A fitted model's guesses for real and hypothetical materials.

Compound, Space group, Theory, Result
OsCoSiGe7, "Pc, #7", ML-DD-r2SCANH with spin-orbit coupling, "smallest vertical gap relative to the band gap Eg, both from DD-r2SCANH 0.12 eV"
SrRh6Sb4, "P-6m2, #187", ML-DFT-r2SCAN, R(650 nm) 52 %